Machine-learning estimates for materials that may not exist (not first-principles results):

[ML-HSE06 + spin-orbit coupling] junction between In₀.₁₂₅Al₀.₁₈₇₅Ga₀.₆₈₇₅P and Al₀.₆₈₇₅Ga₀.₃₁₂₅P grown on Cd₀.₅₆₂₅Mg₀.₄₃₇₅S(001) (remark: this method failed a lab check): hole barrier from the first layer into the second = 0.24 eV
[ML-r2SCAN+rVV10] F-43m ZnS(110) on Fm-3m K2Te(111) (remark: this method failed a lab check): work of separation = 0.21 J/m²
[ML-r2SCAN+rVV10] Sr2Ag2Te3 in P-3m1: mean lattice thermal conductivity with one isotope of each element at 300 K by the Boltzmann equation in r2SCAN = 0.85 W/(m K)
[ML-r2SCAN with hybrid band edges] amorphous Pr₀.₇Ta₀.₃O₁.₈–4H-SiC interface (remark: a learned potential made the glass; this method failed a lab check; 4f levels left out): electron barrier = 0.27 eV
[ML-r²SCAN] La2Zr14V7CuGe13 in P-6m2: bulk modulus = 120 GPa
[ML-r²SCAN] Si₀.₆₅La₀.₂₇Ti₀.₀₈Ox glass (remark: a learned potential made the glass): formation energy = -3.16 eV/atom
[ML-r2SCAN+rVV10 with HSE06 band edges] P3̄m1 MgO₂H₂(0001)/I4̄2d CuGaS₂(101) heterojunction: valence offset (film less substrate) = 0.00 eV
[ML-r2SCAN with HSE06 band edges] CaMgSi in Pnma, antimony replacing silicon, in the growth limit that most favours this defect (remark: further charges may be stable): formation energy with Fermi level in mid gap = 0.40 eV
[ML-r²SCAN] ZrPdGa in P6̄2c: bulk modulus = 151 GPa
[ML-r²SCAN] Sr2NbVO6 in I4/mmm, neutral O vacancy, O-rich: defect formation energy = 5.65 eV
[ML-r²SCAN] In₂(TeO₃)₃ in P2₁/c, T/K = 300: isotopically pure lattice thermal conductivity = 2.09 W/(m K)
[ML-r²SCAN] YIr on GaSb(001): interface energy = -0.12 J/m²